Estimates, from a fitted model

For each compound: ML-estimated band gap [eV]; ML-estimated enthalpy of formation from the elements [eV/atom]; ML-estimated bulk modulus [GPa]
Cs0.42Rb0.58AsSe2, 1.82 -0.68 14
Dy2Mo2S7, 1.01 -1.46 100
Mn0.24Zn0.76S, 3.45 -1.03 72
BiSBr0.69Cl0.31 (Pnma, no. 62), 1.87 -0.62 29
Na3Gd2AsPbSe8, 1.60 -1.22 34
Ba2Cu0.06Zn0.94TeO6, 3.17 -2.33 120
NaBaCO3F (P-6m2, no. 187), 6.24 -2.61 51
Cr2Co3Ge3O12, 2.87 -1.91 180
Sr2I0.1Ho0.9TaS6, 1.63 -1.91 63
Zn3CrN4, 1.73 -0.30 160
Ga0.4Cu0.55Ge0.6S2, 2.34 -0.59 54
CaGe0.75Si0.25O3, 5.34 -2.85 100
Zn1.714Cd0.05H2.529I, 4.18 -0.24 16
NaMgSb0.9V0.1O4, 3.82 -2.26 100
BaNd2Se4, 2.16 -2.24 54
AlSb0.99As0.01, 1.65 -0.26 57